Estimated by a model fitted to DFT

bulk 2H-WSe2, Li in place of one W atom paired with a Nb atom occupying a W site by estimated HSE06 (remark: shallow levels aren't counted) => CBM-referenced depth of ε(+1/0) 1.43 eV